Rough figures, taken from calculations and perturbed at random

{"formula": "bixbyite Y2O3", "case": "N_O substitutional defect as a nearest neighbour of substitutional N on the O site", "xc": "approximate HSE06", "reaction energy gain for N_O(+1) + N_O(+2) → N_O–N_O(+3) [eV]": 4.6}
{"formula": "bixbyite In2O3", "case": "Ti in place of one In atom paired with substitutional Zn on the In sublattice", "xc": "approximate HSE06", "binding energy (positive if they attract) (Fermi level at the conduction band's bottom) [eV]": 0.31}
{"formula": "bulk hexagonal BN", "case": "N-on-B substitution next to the Mg_B substitutional defect", "xc": "approximate HSE06", "remark": "Mg_B–N_B(-2) has rearranged away from the named sites; some electrons of Mg_B–N_B(-2) may be the host's own; the host may rearrange around Mg_B–N_B(-2); the host may rearrange around N_B(-1)", "fixed-charge binding energy (q = -2) [eV]": 0.49}
{"formula": "MgO", "sg": "Fm-3m", "case": "Al_Mg-Sc_Mg pair", "xc": "approximate HSE06", "complex binding energy with E_F at the conduction band's bottom [eV]": 0.01}
{"formula": "monoclinic ZrO2", "sg": "P21/c", "case": "aluminum substituting for zirconium paired with an extra, interstitial hydrogen atom", "xc": "approximate HSE06", "binding energy (positive if they attract) (between neutral defects) [eV]": 4.86}
{"formula": "4H-SiC", "sg": "P63mc", "case": "Mg on Si's site next to vanadium (V, which isn't a vacancy) on Si's site", "xc": "approximate HSE06 hybrid DFT", "association energy for neutral pair from neutral constituents (isolated defects minus complex) [eV]": 0.88}
{"formula": "rutile GeO2", "sg": "P42/mnm", "case": "extra, interstitial H atom beside As at a Ge site", "xc": "approximate HSE06", "binding energy evaluated at the conduction band's bottom [eV]": 0.97}
{"formula": "wurtzite GaN", "case": "first-neighbour pair formed by As occupying one N site and In at a site normally held by Ga", "xc": "approximate HSE06", "energy released by the reaction As_N(+1) + In_Ga(0) → As_N–In_Ga(+1) [eV]": -0.13}
{"formula": "cubic diamond (C)", "case": "O_C substitutional defect with Be occupying one C site as its nearest neighbour", "xc": "approximate HSE06", "stabilization energy of the pair in Be_C(-1) + O_C(0) → Be_C–O_C(-1) [eV]": 5.64}
{"formula": "zinc-blende CdTe", "sg": "F-43m", "case": "H at an interstitial site and a vacancy on the Cd sublattice side by side", "xc": "approximate HSE06", "E_B (neutral) [eV]": 1.89}
{"formula": "polar orthorhombic HfO2", "case": "complex of Mg at a Hf site and Ti replacing a Hf atom", "xc": "approximate HSE06", "association energy for Mg_Hf(-2) + Ti_Hf(0) → Mg_Hf–Ti_Hf(-2) [eV]": 0.82}
{"formula": "hafnon, HfSiO4", "case": "one La atom in place of a host Hf atom adjacent to an interstitial H atom", "xc": "approximate HSE06", "binding energy (attraction positive) for La_Hf(-1) + H_i(-1) → La_Hf–H_i(-2) [eV]": -0.08}
{"formula": "diamond cubic Si", "case": "complex of Ga in place of one Si atom and a vacant Si site", "xc": "approximate HSE06", "energy gain upon Ga_Si(-1) + v_Si(0) → Ga_Si–v_Si(-1) [eV]": 0.79}
{"formula": "beta-Ga2O3", "case": "Li interstitial in the first coordination shell of a single Li atom replacing Ga", "xc": "approximate HSE06", "reaction energy gain for Li_Ga(-1) + Li_i(+1) → Li_Ga–Li_i(0) [eV]": 0.6}
{"formula": "α-CaF2", "case": "single Ca vacancy and a vacancy on the Ca sublattice side by side", "xc": "approximate HSE06", "remark": "v_Ca–v_Ca(-3) may not be converged", "energy released by the reaction v_Ca(-2) + v_Ca(-1) → v_Ca–v_Ca(-3) [eV]": -0.06}
{"formula": "zinc-blende GaAs", "case": "N in place of one As atom beside In at a Ga site", "xc": "approximate HSE06", "complex binding energy with E_F at the valence band's top [eV]": 0.21}
{"formula": "wurtzite AlN", "sg": "P63mc", "case": "substitutional Si on the Al sublattice beside substitutional Mg on the Al sublattice", "xc": "approximate HSE06", "binding energy evaluated at the conduction band's bottom [eV]": 0.55}
{"formula": "α-SnO", "case": "Y substituting for Sn beside K substituting for Sn", "xc": "approximate HSE06", "pair binding energy for a Fermi level at the valence band's top [eV]": 0.16}
{"formula": "zinc-blende ZnS", "sg": "F-43m", "case": "first-neighbour pair formed by Na at a site normally held by Zn and the Zn vacancy", "xc": "approximate HSE06", "remark": "Na_Zn–v_Zn can rearrange into a lower defect", "binding energy (positive if they attract) (Na_Zn(-1) + v_Zn(-2) → Na_Zn–v_Zn(-3)) [eV]": -0.41}
{"formula": "alpha-Al2O3", "case": "nearest-neighbour pair of Ga substituting for Al and Mg substituting for Al", "xc": "approximate HSE06", "binding energy for Ga_Al(0) + Mg_Al(+1) → Ga_Al–Mg_Al(+1) [eV]": 0}
{"formula": "alpha-quartz SiO2", "sg": "P3221", "case": "B substituting for Si with C occupying one O site as its nearest neighbour", "xc": "approximate HSE06", "remark": "B_Si–C_O(-3) has rearranged away from the named sites; B_Si–C_O(-3) may not be converged", "charge-conserving binding energy for B_Si(-1) + C_O(-2) → B_Si–C_O(-3) [eV]": -1.22}
{"formula": "zinc-blende InP", "sg": "F-43m", "case": "complex of a C_P substitution and a C_P substitution", "xc": "approximate HSE06", "fixed-charge binding energy for C_P(-1) + C_P(-1) → C_P–C_P(-2) [eV]": -0.1}
{"formula": "ZrSiO4", "sg": "I41/amd", "case": "one H atom in an interstitial position adjacent to substitutional Al on the Si site", "xc": "approximate HSE06", "binding energy in the neutral charge state [eV]": 6.26}
{"formula": "tetragonal rutile SnO2", "case": "N_O-Nb_Sn pair", "xc": "approximate HSE06", "remark": "N_O–Nb_Sn(+6) may not be converged; the host may rearrange around N_O–Nb_Sn(+6); N_O(+5) can rearrange into a lower defect; N_O(+5) may not be converged; the host may rearrange around N_O(+5)", "complex binding energy for total charge +6 [eV]": -0.6}
{"formula": "zinc-blende GaP", "sg": "F-43m", "case": "substitutional N on the P site adjacent to Si on the Ga sublattice", "xc": "approximate HSE06", "binding energy (Fermi level at the valence band's top) [eV]": -0.1}
{"formula": "Hf0.5Zr0.5O2 in hafnia's polar orthorhombic form, with Hf and Zr in alternate (001) planes", "case": "complex of substitutional lanthanum on the hafnium sublattice and a Sr_Hf substitution", "xc": "approximate HSE06", "remark": "the host may rearrange around La_Hf–Sr_Hf(-1)", "stabilization energy of the pair in La_Hf(-1) + Sr_Hf(0) → La_Hf–Sr_Hf(-1) [eV]": 0.17}
{"formula": "2H-WSe2", "sg": "P63/mmc", "case": "nearest-neighbour configuration of an empty W lattice site and P on the Se sublattice", "xc": "approximate HSE06", "remark": "P_Se–v_W can rearrange into a lower defect", "binding energy (positive if they attract) (P_Se(-1) + v_W(-1) → P_Se–v_W(-2)) [eV]": -0.09}
{"formula": "beta-Si3N4", "case": "Si on N's site next to interstitial O", "xc": "approximate HSE06", "remark": "Si_N–O_i(+1) can rearrange into a lower defect; the host may rearrange around Si_N–O_i(+1); Si_N–O_i can rearrange into a lower defect", "binding energy (positive if they attract) (Si_N(+1) + O_i(0) → Si_N–O_i(+1)) [eV]": 2.69}
{"formula": "wurtzite BeO", "sg": "P63mc", "case": "vacancy of Be next to interstitial H", "xc": "approximate HSE06", "binding energy at E_F = mid-gap [eV]": 3.92}
{"formula": "tetragonal SrTiO3", "case": "complex of a vacant oxygen site and a H_i interstitial", "xc": "approximate HSE06", "remark": "sensitive to the host's soft mode; the perfect host can distort, which the reference lacks", "complex binding energy, v_O(+2) + H_i(+1) → v_O–H_i(+3) [eV]": 0.05}
{"formula": "wurtzite ZnO", "case": "single In atom replacing Zn and the F-on-O substitution side by side", "xc": "approximate HSE06", "neutral complex dissociation energy [eV]": -0.57}
{"formula": "germanium", "case": "extra, interstitial Li atom beside Sn on the Ge site", "xc": "approximate HSE06", "binding energy (positive if they attract) (Sn_Ge(0) + Li_i(+1) → Sn_Ge–Li_i(+1)) [eV]": 0.32}